HfS2 in bilayer form | ML-r2SCAN+rVV10 (remark: this method failed a lab check) | work of separation 0.27 J/m²
Co(0001) bonded to Si-terminated CoSi(111) | ML-r2SCAN+rVV10 (remark: this method failed a lab check) | work of separation 3.8 J/m²
Mn3Cr5O12 (P1, no. 1) | ML-r2SCAN+U | mean electron mass 8 electron masses
Ag(111) bonded to LiF(110) | ML-r2SCAN+rVV10 with HSE06 band edges | electron barrier 6.1 eV
Li2RuNbO6 (P1, no. 1) | ML-r2SCAN+U | bulk modulus 131 GPa
tetragonal W5Si3(100) covered by orthorhombic NiSb2(110) | ML-r2SCAN+rVV10 (remark: this method failed a lab check) | work of separation 2.3 J/m²
tetragonal SrO2(001)/cubic RbF(110) junction | ML-r2SCAN+rVV10 with HSE06 band edges | valence offset (film less substrate) 2.3 eV
fischesserite (Ag3AuSe2), Br substitutional on Se (Br_Se) | ML-DD-RSH-CAM (remark: further charges may be stable) | transition level above valence band (+1/0) 0.9 eV
InBiS3 (Cc, no. 9) | ML-r2SCAN meta-GGA | electronic permittivity 8.0
bilayer AlOBr | ML-r2SCAN+rVV10 (remark: this method failed a lab check) | work of separation 0.22 J/m²
single-layer α-In2Se3 (tetrahedral In down)/Ti(10-10) | ML-r2SCAN+rVV10 | unrelaxed work of separation 6.3 J/m²
Mg2MnSbO6 (P1, no. 1), interstitial O (O_i) | ML-r2SCAN with HSE06 band edges (remark: further charges may be stable) | transition level above valence band (0/-1) 2.3 eV